{"compound": "Pr5 Si3", "space_group": "I4/mcm", "method": "ML-DFT-r2SCAN", "shear modulus [GPa]": 30.4}
{"compound": "Ca2 Cu1 In1 Pt4 Si5", "space_group": "P4/mmm", "method": "ML-DFT-r2SCAN", "shear modulus [GPa]": 38.1}